## C₁₀H₂₀N₆NiO₈S₂ (P1̄)
ML-r2SCAN+rVV10 results
formation energy from the elements: -0.47 eV per atom

## NiCuZn₄ (Cmcm)
ML-DFT (r2SCAN) results
formation energy from the elements: -0.12 eV per atom